Surrogate-model predictions for real and hypothetical materials (not simulated directly).

C4H8B8N2 (space group C2/c) / ML-r²SCAN+rVV10 / estimated smallest direct gap: 4.86 eV
NiS4Ti2 (space group Fd-3m) / ML-r2SCAN meta-GGA / v_F,rms: 2.10 ×10⁵ m/s
ordered Sr0.5Ca0.5TiO3 (space group Pmc2_1), evaluated at temperature T = 300 K / ML-r2SCAN meta-GGA / percentage contribution of four-phonon processes to the scattering of heat-carrying phonons: 11.7
AgAlO2 (space group P4_12_12) / ML-r2SCAN meta-GGA / n: 1.93
Ba2Ca3Al5Sn (space group P-6m2) / ML-r2SCAN meta-GGA / Im ε_inter at ħω = 0.75 eV: 25.0
W2PdMn (space group P4/mmm) / ML-r2SCAN meta-GGA / lowest volume plasmon energy E_p: 15.2 eV
AgY2Zn2 (space group C2/m) / ML-r2SCAN meta-GGA / DOS at the Fermi level: 0.700 per eV per atom
Hg0.6875Zn0.25Cd0.0625Te/magnesium telluride interface on CdTe(001) / ML-HSE06+SOC / estimated energy gap of MgTe: 2.95 eV
Ba3InSi (space group C2/m) / ML-r2SCAN meta-GGA / mass per unit volume: 4.45 g cm⁻³
amorphous Si70Sn13B11Ca6 oxide / ML-r²SCAN+rVV10 (remark: a learned potential made the glass) / mean coordination of the cations: 4.16
As7NbSc7Zr (space group C2/m) / ML-r2SCAN meta-GGA / reflectance at 650 nm: 41.6 %
B7Fe6ScV7 (space group P-4m2) / ML-r2SCAN meta-GGA / color coordinate L*: 79.5
Ag2LaZn9 (space group R-3m) / ML-r2SCAN meta-GGA / smallest principal plasma frequency: 3.39 eV
Cd6FSn2 (space group P2_1/c) / ML-r2SCAN meta-GGA / N(E_F) with SOC: 0.250 per eV per atom
DyAsO4 (space group P21/c) / ML-r²SCAN+SOC / linear spin-splitting coefficient for holes: 0.0000 eV Å
O6Ra3S7Sn3Ti2 (space group C2/c) / ML-PBEsol+U / I_IR of the strongest band: 2235 km/mol
Sr2Hf3S8 (space group C2/m) / ML-r²SCAN and r²SCAN+rVV10 / below-bandgap Fresnel reflectance: 0.166
Hf4Ir15Mn3Pt8 (space group P4/mmm) / ML-r2SCAN meta-GGA / cohesive energy per atom with spin-orbit coupling (SOC): 6.29 eV per atom
sodium pentasulfide (011) (Pnma) on top of molybdenum ditelluride (0001) (P6_3/mmc) / ML-r²SCAN+rVV10 with HSE06 band edges / barrier height for electrons going from MoTe2 to Na2S5: 1.36 eV
RbNdO2(0001) (R-3m) on KHoS2(0001) (R-3m) / ML-r²SCAN+rVV10 / minimum distance across the interface d_min: 2.77 angstrom
As2Be3Ga3Pd4Y7 (space group P2/m) / ML-r2SCAN meta-GGA / bulk modulus: 88 GPa
glassy HfO2–Ta2O5–Al2O3 (90.1 mol% HfO2, 7.7 mol% Ta2O5, 2.2 mol% Al2O3) / ML-r²SCAN+rVV10 (remark: a learned potential made the glass) / mean coordination of the cations: 6.32
Ni3S4Ta (space group P-43m) / ML-r²SCAN+rVV10 / reflectance at 633 nm: 21.6 %
AgIn2LiS8Sn2 (space group Imm2), evaluated at temperature T = 300 K / ML-r2SCAN meta-GGA / median mean free path of heat carriers: 48 nm